A neutral Co vacancy in CoSe2 (space group Pa-3) (Co-rich) was studied in ML-r²SCAN, where its defect formation energy equals 1.04 eV.
A neutral Cu monovacancy in orthorhombic Cu<sub>2</sub>NbSi<sub>3</sub> (space group No. 26) (Cu-rich regime) was studied in ML-r²SCAN, where its defect formation energy equals 0.99 eV.
Within ML-r²SCAN, a neutral S monovacancy in hexagonal BaGe<sub>2</sub>PdS<sub>4</sub> (space group No. 194) (S-rich regime) is found to have a defect formation energy of 1.83 eV.
Within ML-r²SCAN, a neutral Li monovacancy in tetragonal TiLi<sub>2</sub>K<sub>2</sub>S<sub>4</sub> (space group No. 132) (Li-rich regime) is found to have a defect formation energy of 3.68 eV.